Estimates, from a fitted model

compound | ML-estimated band-gap energy [eV]
KPb$_{2}$Br$_{5}$: 3.47
Sb$_{5}$BrO$_{8}$: 3.03
Fe$_{0.528}$Cu$_{0.352}$Ga$_{0.815}$Ge$_{0.17}$S$_{2}$: 1.67
SrHf$_{0.25}$Ti$_{0.75}$O$_{3}$: 3.29
CsBSe$_{2}$: 2.87
In$_{5}$IO$_{7}$ (space group #73): 2.80
AlZnAgSb2: 0.69
C0.3S0.7: 3.53
Eu0.3Sr0.7O: 2.24
Cu$_{0.96}$Ag$_{0.04}$In$_{5}$S$_{8}$: 1.34
Cd$_{0.96}$Zn$_{0.04}$Te: 1.52
AgCrTe$_{2}$: 0.04
BiBr0.42Cl0.58O: 2.94
Mg2GaP0.6V0.4N4: 3.06
Sr$_{6}$Nd$_{3}$Mn$_{3}$Br$_{7}$O$_{10}$: 3.27
Rb$_{2}$PtI$_{0.91}$Br$_{5.09}$: 1.57
Ba2Si2CoS7 (space group C2/c): 2.59
In$_{0.27}$Sn$_{0.73}$Te: 0.21
BiOCl0.29Br0.71: 2.82
Cu$_{0.55}$Ag$_{0.396}$Li$_{0.004}$InTe$_{2}$: 0.92
K$_{2}$CdTe$_{1.2}$Se$_{0.8}$: 2.48
Ru$_{0.8}$Ir$_{0.2}$S$_{1.9}$: 1.27
GdFe2YS6: 0.78
rubidium trichlorostannate (RbSnCl$_{3}$): 3.45